Values estimated by a neural network for possibly hypothetical materials (not first-principles results)

ML-r²SCAN run on Rh3Ir/a-HfO2 (remark: a learned potential made the glass; this method failed a lab check) finished: gate electrode EWF = 4.7 eV
ML-r²SCAN run on crystalline Hf3TiN4/a-ZrO2, with 7 O/nm² at the interface (remark: a learned potential made the glass; this method failed a lab check) finished: gate electrode EWF = 4.3 eV
ML-r²SCAN run on PbMo/a-ZrO2 (remark: a learned potential made the glass; this method failed a lab check) finished: gate electrode EWF = 4.2 eV
ML-r²SCAN run on Al3Co/a-Al2O3, with 4.5 O/nm² at the interface (remark: a learned potential made the glass; this method failed a lab check) finished: gate electrode EWF = 3.7 eV
ML-r²SCAN run on crystalline Mo3Ni/a-HfO2 (remark: a learned potential made the glass; this method failed a lab check) finished: gate electrode EWF = 4.1 eV
ML-r²SCAN run on largely disordered AuTl/a-HfO2 (remark: a learned potential made the glass; this method failed a lab check) finished: gate electrode EWF = 4.2 eV
ML-r²SCAN run on crystalline MoNbN2/a-ZrO2 (remark: a learned potential made the glass; this method failed a lab check) finished: gate electrode EWF = 3.7 eV
ML-r²SCAN run on crystalline MoOs/a-HfO2 (remark: a learned potential made the glass; this method failed a lab check) finished: gate electrode EWF = 4.3 eV